Calculated results with some random noise added

We ran approximate hybrid DFT (HSE06) on a Sr-for-Hf substitution in polar orthorhombic HfO2 in Pca21, No. 29 (remark: the host may rearrange around Sr_Hf(+2); the host may rearrange around Sr_Hf(+1)) and found that its double donor level (+1/+2) above E_v is 0.74 eV.